# Learned estimates of DFT results for known or invented materials (not calculations)

With ML-HSE, we obtain for lead metaniobate (C2/m) an estimated band-gap energy of 3.83 eV.

Calculations on the Ta-Mn-Hf-Sn compound TaMnHfSn (Cmcm) with ML-HSE yield an estimated band-gap energy of 0.00 eV.

Calculations on BeSi3As2 (I-4m2) with ML-HSE yield an estimated band-gap energy of 1.04 eV.

With ML-HSE, we obtain for GeSiSe3 (P-31m) an estimated band-gap energy of 0.04 eV.

With ML-HSE, we obtain for Zr15MoO32 (zirconium molybdenum oxide) (I-42m) an estimated band-gap energy of 3.35 eV.

Calculations on NH4In4ClBr4 (Cm) with ML-DD-RSH-CAM with spin-orbit coupling yield an estimated band-gap energy of 2.34 eV.

Calculations on Y2GeCl2 (P-3m1) with ML-HSE yield an estimated band-gap energy of 0.51 eV.

With ML-HSE, we obtain for Ba7Ti(BO3)6 (R-3) an estimated band-gap energy of 4.37 eV.

With ML-HSE, we obtain for Y3AlSb4 (yttrium aluminum antimonide) (P2/m) an estimated band-gap energy of 0.00 eV.

Calculations on titanium(III) sulfide (Pnma) with an ML model of an optimally tuned hybrid yield an estimated band-gap energy of 0.35 eV.

With ML-HSE, we obtain for KTaO2 (potassium tantalum oxide) (R3m) an estimated band-gap energy of 2.04 eV.

Calculations on AcTh2NbO8 (I-42m) with ML-DD-RSH-CAM with spin-orbit coupling yield an estimated band-gap energy of 6.64 eV.

Calculations on BiCrO4 (bismuth chromium oxide) (I4_1md) with ML-HSE yield an estimated band-gap energy of 0.94 eV.

With ML-HSE, we obtain for Ti9SnS16 (titanium tin sulfide) (P-3m1) an estimated band-gap energy of 0.00 eV.

With ML-HSE, we obtain for AgScS2 (silver scandium sulfide) (P2_1/m) an estimated band-gap energy of 2.23 eV.

With ML-HSE, we obtain for Cu2Co(TaO4)2 (P-1) an estimated band-gap energy of 3.09 eV.

With ML-PBE0, we obtain for SrCu3Ge3O10 (P-6) an estimated band-gap energy of 4.65 eV.

With ML-HSE06 with spin-orbit coupling, we obtain for ordered Mg0.5Zn0.5Cl2 (I4_1cd) an estimated band-gap energy of 6.12 eV.

Calculations on Rb6Sr4Ti9Ag2Sn9 (P-4m2) with ML-HSE yield an estimated band-gap energy of 0.09 eV.

Calculations on magnesium iodide (P-3m1) with ML-HSE yield an estimated band-gap energy of 4.37 eV.

Calculations on CsTlPo3IrO12 (Cm) with ML-HSE yield an estimated band-gap energy of 0.59 eV.

Calculations on ZrNbTe4 (Cmcm) with ML-HSE yield an estimated band-gap energy of 0.00 eV.

Calculations on MnMo7S16 (manganese molybdenum sulfide) (P-6m2) with ML-HSE06+D3 yield an estimated band-gap energy of 0.06 eV.

Calculations on Li2Sr3Zn2P4 (F-43m) with ML-GW (G₀W₀@HSE06) yield an estimated band-gap energy of 1.78 eV.